Task: estimate the ML-r²SCAN result for Y3RuIn3Ge2 in P-62m.
Answer: resistivity times mean free path along worst axis 50 ×10⁻¹⁶ Ω m²

Task: estimate the ML-r²SCAN result for B3Pt3Au in Cmcm.
Answer: resistivity times mean free path along worst axis 35.0 ×10⁻¹⁶ Ω m²

Task: estimate the ML-r²SCAN result for intermetallic Sr2Pt7Al12 in P-6, #174.
Answer: resistivity times mean free path along worst axis 47.3 ×10⁻¹⁶ Ω m²

Q: What does ML-r²SCAN give for intermetallic Ba2Rh5Ce4 in Fmmm, #69?
A: The resistivity times mean free path along worst axis is 40.2 ×10⁻¹⁶ Ω m².

Q: What does ML-r²SCAN give for ZnPtBi2 in Cmcm?
A: The resistivity times mean free path along worst axis is 29.2 ×10⁻¹⁶ Ω m².

Q: What does ML-r²SCAN give for molybdenum chromium boride (Mo3CrB7) in Cmcm, #63?
A: The resistivity times mean free path along worst axis is 21.9 ×10⁻¹⁶ Ω m².

Task: estimate the ML-r²SCAN result for zirconium tin antimonide (Zr6SnSb) in Amm2, #38.
Answer: resistivity times mean free path along worst axis 30.4 ×10⁻¹⁶ Ω m²

Task: estimate the ML-r²SCAN result for rhodium yttrium silicide (RhY2Si) in Pmmn, #59.
Answer: resistivity times mean free path along worst axis 49.6 ×10⁻¹⁶ Ω m²

Task: estimate the ML-r²SCAN result for intermetallic Sc3ZnGa24Ag6 in I-4m2, #119.
Answer: resistivity times mean free path along worst axis 35.1 ×10⁻¹⁶ Ω m²

Q: What does ML-r²SCAN+rVV10 give for sodium vanadium telluride (NaVTe2) in C2/m, #12?
A: The resistivity times mean free path along worst axis is 293 ×10⁻¹⁶ Ω m².

Task: estimate the ML-r²SCAN result for Sc9Ti4GaC8 in Immm.
Answer: resistivity times mean free path along worst axis 98 ×10⁻¹⁶ Ω m²

Q: What does ML-r²SCAN give for intermetallic Sr6IrZn5 in Cmmm, #65?
A: The resistivity times mean free path along worst axis is 22.8 ×10⁻¹⁶ Ω m².

Task: estimate the ML-r²SCAN result for intermetallic TiTa7 in P4/mmm, #123.
Answer: resistivity times mean free path along worst axis 6.8 ×10⁻¹⁶ Ω m²

Task: estimate the ML-r²SCAN result for iron platinum oxide (Fe3PtO) in Cmcm, #63.
Answer: resistivity times mean free path along worst axis 25.7 ×10⁻¹⁶ Ω m²

Q: What does ML-r²SCAN give for intermetallic Mg9Zn2Al in P4/mmm, #123?
A: The resistivity times mean free path along worst axis is 10.3 ×10⁻¹⁶ Ω m².

Task: estimate the ML-r²SCAN result for intermetallic Ba9Zn8Ni6Ag4 in Pmmm, #47.
Answer: resistivity times mean free path along worst axis 53 ×10⁻¹⁶ Ω m²